Within ML-HSE06+SOC, In0.0625Ga0.9375As/GaAs0.125P0.875 on GaAs(001) (remark: this method failed a lab check) is found to have a CBO (GaAs0.125P0.875 relative to In0.0625Ga0.9375As) of 0.17 eV. Within ML-HSE06+SOC, the interface of In0.875Ga0.125As0.4375Sb0.5625 with In0.75Ga0.25As0.875P0.125, pseudomorphic on InP(001) (remark: this method failed a lab check) is found to have a CBO (In0.75Ga0.25As0.875P0.125 relative to In0.875Ga0.125As0.4375Sb0.5625) of -0.26 eV. the interface of InGaAs (In fraction 0.5625) with AlAsSb (Sb fraction 0.625), pseudomorphic on InAs(001) was studied in ML-HSE06+SOC (remark: this method failed a lab check), where its CBO (AlAs0.375Sb0.625 relative to In0.5625Ga0.4375As) equals 1.06 eV. the interface of GaAsSb (Sb fraction 0.5625) with In0.625Al0.3125Ga0.0625As, pseudomorphic on InP(001) was studied in ML-HSE06+SOC (remark: this method failed a lab check), where its CBO (In0.625Al0.3125Ga0.0625As relative to GaAs0.4375Sb0.5625) equals -0.25 eV. Within ML-HSE06+SOC, In0.1875Al0.125Ga0.6875As/AlAs0.1875P0.8125 on GaAs(001) (remark: this method failed a lab check) is found to have a CBO (AlAs0.1875P0.8125 relative to In0.1875Al0.125Ga0.6875As) of -0.20 eV. Within ML-HSE06+SOC, GaAs0.5625P0.4375/CdS on GaAs(001) (remark: this method failed a lab check) is found to have a CBO (CdS relative to GaAs0.5625P0.4375) of -0.84 eV. Within ML-HSE06+SOC, the interface of Si0.09375Ge0.84375Sn0.0625 with SiGe (Ge fraction 0.9375), pseudomorphic on Si0.40625Ge0.59375(001) (remark: this method failed a lab check) is found to have a CBO (Si0.0625Ge0.9375 relative to Si0.09375Ge0.84375Sn0.0625) of 0.04 eV. the interface of Al0.625Ga0.375As0.375P0.625 with AlAsP (P fraction 0.5), pseudomorphic on In0.375Ga0.625P(110) was studied in ML-HSE06+SOC (remark: this method failed a lab check), where its CBO (AlAs0.5P0.5 relative to Al0.625Ga0.375As0.375P0.625) equals -0.19 eV. the interface of GaAs with In0.5Ga0.5As0.8125P0.1875, pseudomorphic on GaAs(110) was studied in ML-HSE06+SOC (remark: this method failed a lab check), where its CBO (In0.5Ga0.5As0.8125P0.1875 relative to GaAs) equals -0.19 eV. Si0.0625Ge0.9375/Si0.25Ge0.75 on Ge(001) was studied in ML-HSE06+SOC (remark: this method failed a lab check), where its CBO (Si0.25Ge0.75 relative to Si0.0625Ge0.9375) equals -0.09 eV. In0.1875Al0.8125As0.6875P0.3125/In0.5625Al0.4375P on GaAs(110) was studied in ML-HSE06+SOC (remark: this method failed a lab check), where its CBO (In0.5625Al0.4375P relative to In0.1875Al0.8125As0.6875P0.3125) equals 0.04 eV. Within ML-HSE06+SOC, the interface of InP with Cd0.4375Mg0.5625S0.625Se0.375, pseudomorphic on InP(001) (remark: this method failed a lab check) is found to have a CBO (Cd0.4375Mg0.5625S0.625Se0.375 relative to InP) of 0.32 eV. Within ML-HSE06+SOC, the interface of InAlSb (In fraction 0.1875) with In0.625Al0.375P0.6875Sb0.3125, pseudomorphic on GaSb(001) (remark: this method failed a lab check) is found to have a CBO (In0.625Al0.375P0.6875Sb0.3125 relative to In0.1875Al0.8125Sb) of -0.55 eV. Within ML-HSE06+SOC, the interface of AlGaAs (Al fraction 0.5) with AlAs, pseudomorphic on GaAs0.1875P0.8125(001) (remark: this method failed a lab check) is found to have a CBO (AlAs relative to Al0.5Ga0.5As) of -0.32 eV. Within ML-HSE06+SOC, the interface of AlAsSb (Sb fraction 0.5625) with In0.375Ga0.625As0.375Sb0.625, pseudomorphic on AlSb(001) (remark: this method failed a lab check) is found to have a CBO (In0.375Ga0.625As0.375Sb0.625 relative to AlAs0.4375Sb0.5625) of -0.64 eV. the interface of InAsP (P fraction 0.375) with In0.375Al0.5625Ga0.0625As, pseudomorphic on AlAs(110) was studied in ML-HSE06+SOC (remark: this method failed a lab check), where its CBO (In0.375Al0.5625Ga0.0625As relative to InAs0.625P0.375) equals 0.57 eV. the interface of InGaAs (In fraction 0.875) with In0.875Ga0.125As0.125P0.875, pseudomorphic on InP(001) was studied in ML-HSE06+SOC (remark: this method failed a lab check), where its CBO (In0.875Ga0.125As0.125P0.875 relative to In0.875Ga0.125As) equals 0.42 eV. Zn0.3125Mg0.6875Se/Zn0.4375Cd0.5625Se on Zn0.625Cd0.375Se(001) was studied in ML-HSE06+SOC (remark: this method failed a lab check), where its CBO (Zn0.4375Cd0.5625Se relative to Zn0.3125Mg0.6875Se) equals -0.78 eV. Within ML-HSE06+SOC, the interface of GeSn (Sn fraction 0.125) with SiGe (Ge fraction 0.03125), pseudomorphic on Si0.25Ge0.75(001) (remark: this method failed a lab check) is found to have a CBO (Si0.96875Ge0.03125 relative to Ge0.875Sn0.125) of -0.61 eV. Within ML-HSE06+SOC, GaAs0.5625P0.4375/Al0.375Ga0.625As on GaAs(110) (remark: this method failed a lab check) is found to have a CBO (Al0.375Ga0.625As relative to GaAs0.5625P0.4375) of 0.15 eV. the interface of In0.5Al0.1875Ga0.3125As with In0.8125Ga0.1875As0.5P0.5, pseudomorphic on InAs(001) was studied in ML-HSE06+SOC (remark: this method failed a lab check), where its CBO (In0.8125Ga0.1875As0.5P0.5 relative to In0.5Al0.1875Ga0.3125As) equals -0.03 eV. the interface of GaAsSb (Sb fraction 0.625) with In0.4375Ga0.5625As0.8125P0.1875, pseudomorphic on InAs0.0625P0.9375(001) was studied in ML-HSE06+SOC (remark: this method failed a lab check), where its CBO (In0.4375Ga0.5625As0.8125P0.1875 relative to GaAs0.375Sb0.625) equals -0.41 eV. Within ML-HSE06+SOC, the interface of InAsP (P fraction 0.4375) with AlGaAs (Al fraction 0.5), pseudomorphic on InP(001) (remark: this method failed a lab check) is found to have a CBO (Al0.5Ga0.5As relative to InAs0.5625P0.4375) of 0.67 eV. the interface of SiGe (Ge fraction 0.03125) with SiGe (Ge fraction 0.84375), pseudomorphic on GaAs0.875P0.125(001) was studied in ML-HSE06+SOC (remark: this method failed a lab check), where its CBO (Si0.15625Ge0.84375 relative to Si0.96875Ge0.03125) equals 0.73 eV. Within ML-HSE06+SOC, the interface of In0.4375Al0.5625As0.375Sb0.625 with In0.125Al0.0625Ga0.8125As0.0625Sb0.9375, pseudomorphic on AlSb(001) (remark: this method failed a lab check) is found to have a CBO (In0.125Al0.0625Ga0.8125As0.0625Sb0.9375 relative to In0.4375Al0.5625As0.375Sb0.625) of -0.22 eV. InAs/In0.1875Al0.8125As0.75Sb0.25 on In0.375Ga0.625As(001) was studied in ML-HSE06+SOC (remark: this method failed a lab check), where its CBO (In0.1875Al0.8125As0.75Sb0.25 relative to InAs) equals 1.05 eV. the interface of In0.4375Al0.0625Ga0.5As with InAsP (P fraction 0.125), pseudomorphic on InP(001) was studied in ML-HSE06+SOC (remark: this method failed a lab check), where its CBO (InAs0.875P0.125 relative to In0.4375Al0.0625Ga0.5As) equals -0.20 eV. Al0.0625Ga0.9375As/AlAs0.5P0.5 on Ge(001) was studied in ML-HSE06+SOC (remark: this method failed a lab check), where its CBO (AlAs0.5P0.5 relative to Al0.0625Ga0.9375As) equals -0.19 eV. InAs0.5625P0.4375/InAs0.9375P0.0625 on InAs(001) was studied in ML-HSE06+SOC (remark: this method failed a lab check), where its CBO (InAs0.9375P0.0625 relative to InAs0.5625P0.4375) equals -0.18 eV. the interface of InGaAs (In fraction 0.0625) with ZnSSe (Se fraction 0.5625), pseudomorphic on GaAs(001) was studied in ML-HSE06+SOC (remark: this method failed a lab check), where its CBO (ZnS0.4375Se0.5625 relative to In0.0625Ga0.9375As) equals 0.25 eV. the interface of HgZnS (Hg fraction 0.5625) with Al0.25Ga0.75As0.625Sb0.375, pseudomorphic on GaAs(110) was studied in ML-HSE06+SOC (remark: this method failed a lab check), where its CBO (Al0.25Ga0.75As0.625Sb0.375 relative to Hg0.5625Zn0.4375S) equals 1.00 eV. Within ML-HSE06+SOC, GaSb/InAs0.9375P0.0625 on InAs(110) (remark: this method failed a lab check) is found to have a CBO (InAs0.9375P0.0625 relative to GaSb) of -0.93 eV.